Surrogate-model predictions

A nearest-neighbor pair of a Ni_i interstitial and a Cu interstitial in monoclinic HfO2 [P21/c] was studied in ML-predicted HSE06 (remark: shallow levels aren't counted), where its depth of the +3/+2 level below the CBM equals 3.49 eV.